Surrogate-model predictions

| compound | space group | system | theory | remark | result |
|---|---|---|---|---|---|
| hexagonal GaN | - | Hf substituting for Ga immediately neighbouring an empty N lattice site | ML-estimated HSE06 | shallow levels aren't counted | +1/0 charge-state transition energy above the VBM 2.41 eV |
| 3C-SiC | F-43m | complex of a Be_Si substitution and a Co_i interstitial | surrogate HSE06 | shallow levels aren't counted | ε(0/-1) − E_V 1.71 eV |
| hexagonal La2O3 | P-3m1 | interstitial Be next to interstitial H | estimated HSE06 | shallow levels aren't counted | +3/+1 charge-state transition energy above the VBM 2.92 eV |
| Hf0.5Zr0.5O2 in hafnia's polar orthorhombic form, with Hf and Zr in alternate (001) planes | - | nearest-neighbor pair of a P_O substitution and an Ag_Zr substitution | ML-predicted HSE06 | shallow levels aren't counted | transition level above valence band (+4/+2) 1.67 eV |
| alpha-quartz SiO2 | P3221 | nearest-neighbor pair of an extra, interstitial N atom and substitutional Li on the Si sublattice | surrogate HSE06 | shallow levels aren't counted | +2/+1 thermodynamic level (from VBM) 0.67 eV |
| bixbyite In2O3 | - | Zr on the In sublattice next to a single Fe interstitial | ML-predicted HSE06 | shallow levels aren't counted | +2/+1 level, VBM-referenced 2.14 eV |
| monoclinic HfO2 | - | complex of one Cu atom in an interstitial position and the F_O substitutional defect at nearest-neighbour separation | ML-HSE06 | shallow levels aren't counted | transition level above valence band (+3/+2) 2.07 eV |
| zinc-blende BAs | - | N replacing an As atom paired with substitutional P on the B sublattice | surrogate HSE06 | shallow levels aren't counted | ε(+1/0) − E_V 1.06 eV |
| alpha-quartz GeO2 | P3121 | Cd on Ge's site next to interstitial Ni | ML-predicted HSE06 | shallow levels aren't counted | -1/-2 level, VBM-referenced 4.55 eV |
| wurtzite AlN | P63mc | extra, interstitial nitrogen atom beside arsenic at a nitrogen site | ML-predicted HSE06 | shallow levels aren't counted | location of ε(+3/+2) above the valence band edge 0.95 eV |
| alpha-Al2O3 | R-3c | complex of an As_O substitution and a Ge_Al substitution | ML-HSE06 | shallow levels aren't counted | energy of the +4/+3 transition above the valence band top 1.01 eV |
| rutile SnO2 | P42/mnm | Sb on Sn's site next to interstitial C | ML-predicted HSE06 | shallow levels aren't counted | +3/+1 charge-state transition energy above the VBM 2.16 eV |
| crystalline InGaZnO4, with Ga and Zn ordered in rows | - | In-on-O substitution with an extra Na atom between lattice sites as its nearest neighbour | ML-estimated HSE06 | shallow levels aren't counted | thermodynamic +4/+2 level above the valence band 1.43 eV |
| anatase (TiO2) | - | Cl_i defect as a nearest neighbour of a vacancy left by a missing Ti atom | ML-predicted HSE06 | shallow levels aren't counted | +1/-3 level relative to the VBM 1.8 eV |
| diamond (C) | - | Cl interstitial next to a N_i interstitial | ML-estimated HSE06 | shallow levels aren't counted | energy of the +1/0 transition above the valence band top 1.52 eV |
| BN | F-43m | Sb in place of one B atom beside In on the B site | ML-HSE06 | shallow levels aren't counted | +2/+1 ionization level above the VBM 3.68 eV |
| rock-salt MgO | - | complex of Ag substituting for Mg and interstitial N | ML-HSE06 | shallow levels aren't counted | location of ε(0/-1) above the valence band edge 3.02 eV |
| bulk 2H-WSe2 | - | interstitial Na directly beside a vacancy on the W sublattice | estimated HSE06 | shallow levels aren't counted | thermodynamic charge transition level (-1/-2) from the valence band 0.92 eV |
| monoclinic ZrO2 | - | 1NN complex of the Si_Zr substitutional defect with the In-on-Zr substitution | ML-predicted HSE06 | shallow levels aren't counted | thermodynamic charge transition level (+1/0) from the valence band 0.58 eV |
| beta-Ga2O3 | C2/m | Ca_Ga-N_i pair | ML-HSE06 | shallow levels aren't counted | position of the 0/-1 level above the VBM 2.87 eV |
| CaF2 | Fm-3m | complex of substitutional Mg on the Ca site and one Ti atom in place of a host Ca atom at nearest-neighbour separation | ML-estimated HSE06 | shallow levels aren't counted | transition level above valence band (+3/+2) 0.24 eV |
| HfSiO4 | I41/amd | single C interstitial as a nearest neighbour of substitutional Si on the Hf site | ML-predicted HSE06 | shallow levels aren't counted | transition level above valence band (+4/+2) 2.25 eV |
| zinc-blende GaSb | - | interstitial Cr atom directly beside the Mg-on-Ga substitution | ML-predicted HSE06 | shallow levels aren't counted | ε(+1/0) − E_V 0.26 eV |
| β-Si3N4 | P63/m | Ge_Si-La_Si pair | ML-predicted HSE06 | shallow levels aren't counted | ε(-1/-4) above the valence band maximum 5.56 eV |